Estimates from a network trained on simulations for known or invented materials (not calculations)

melt-quenched amorphous Al0.52Si0.39La0.09Ox by ML-r²SCAN+rVV10 (remark: a learned potential made the glass) => volumetric mass density 3.13 g/cm³
interface of cadmium selenide with HgZnTe (62.5% Hg) grown on CdTe(110) by ML-HSE06 with spin–orbit coupling (remark: this method failed a lab check) => VBO (first layer relative to the second layer) -0.80 eV
melt-quenched amorphous P0.44Si0.35Y0.21Ox by ML-r²SCAN+rVV10 (remark: a learned potential made the glass) => volumetric mass density 2.95 g/cm³
Cu2SiS3 (space group Cc, No. 9) by ML-r²SCANh => predicted E_gap 2.31 eV
interface of CdMgTe (81.25% Cd) with InAlP (25% In) grown on ZnTe(001) by ML-HSE06 with spin–orbit coupling (remark: this method failed a lab check) => CBO (second layer relative to the first layer) -0.40 eV
Rb4Cu2HgO4 (space group Pmna, No. 53) by ML-r²SCAN+U (remark: without LO-TO splitting) => highest-frequency Γ mode without LO–TO splitting 698 cm-1
Ba4Sr3Sb (space group P4/mmm, No. 123) by ML-r2SCAN => formation energy from the elements -0.36 eV/atom
Na2Ni3F8 (space group P4332) by ML-r2SCAN => predicted E_gap 3.23 eV